formula; symmetry; theory; modulus of elasticity in shear [GPa]
Ag₂InScO₄; C2/m, no. 12; ML-DFT-r2SCAN; 35
Ba₇CaAg₁₆Sn₈S₂₈O₄; C2, no. 5; ML-r2SCAN+rVV10; 16
La4MnZn; C2/c; ML-DFT-r2SCAN; 13
MnFe₅B₃; P2/m, no. 10; ML-DFT-r2SCAN; 134
Sc₃Ni₂PdSn₃; P6̄2m, no. 189; ML-DFT-r2SCAN; 59
Mg14ZnPtO16; Pmmm; ML-r2SCAN+U; 118
NaLi₆Sc₆MnSb₉; P2₁/m, no. 11; ML-DFT-r2SCAN; 33
Sc₄In₈Ir₃Pd; P6̄m2, no. 187; ML-DFT-r2SCAN; 37